compound & method & remark & ΔE_form [eV per atom] \\
\hline
amorphous Zr55Ga26Co19 oxide & ML-r2SCAN+rVV10 & a learned potential made the glass & -3.01 \\
amorphous Ti42Te36Se19Y3 oxide & ML-r2SCAN+rVV10 & a learned potential made the glass & -2.08 \\